Learned estimates of DFT results for possibly hypothetical materials

Calculations on Sr2ScN2Br [R-3m] with ML-DFT (r2SCAN) yield a static relative permittivity of 25.8.
Calculations on Lu2CoNi3F15 (lutetium cobalt nickel fluoride) [No. 15] with ML-r2SCAN+U and HSE06 yield a static relative permittivity of 7.0.
Calculations on sodium hexafluorohafnate [No. 15] with ML-DFT (r2SCAN) yield a static relative permittivity of 8.3.
Calculations on Sr4Cu2AsP3O16 [P-1] with ML-r2SCAN and HSE06 yield a static relative permittivity of 8.8.
Calculations on In3BiO6 [R-3] with ML-DFT (r2SCAN) yield a static relative permittivity of 25.7.
Calculations on Sr2MgMoO6 [P21/m] with ML-DFT (r2SCAN) yield a static relative permittivity of 27.8.
With ML-DFT (r2SCAN), we obtain for IrCdTlH6 (iridium cadmium thallium hydride) [No. 149] a static relative permittivity of 14.6.
With ML-r2SCAN+U and HSE06, we obtain for Ba3Pa2VO9 (barium protactinium vanadium oxide) [No. 38] a static relative permittivity of 23.5.